Properties predicted by machine learning for possibly hypothetical materials (not simulated directly).

At the ML-r2SCAN+rVV10 level, Ba8As4OF2 [I4/mmm] shows a gap slope with pressure of -32 meV/GPa.